Approximate values from a learned model for real and hypothetical materials (not calculations).

| compound | space group | system | functional | remark | result |
|---|---|---|---|---|---|
| amorphous Y50Si31Sc19 oxynitride with 26% N | - | - | ML-r2SCAN | a learned potential made the glass | estimated gap with tail states 3.30 eV |
| NaSmSe2 | R-3m | zirconium replacing samarium | ML-DD-RSH-CAM | further charges may be stable; 4f levels left out | transition level above valence band (0/-1) 3.01 eV |
| monolayer SnS on 1T-TaS2 | - | - | ML-r²SCAN+rVV10 | - | unrelaxed work of separation 0.38 J/m² |
| Rb3Ni2PaO6 | C2/m | - | ML-r²SCAN+U | - | mean electron effective mass 15.1 electron masses |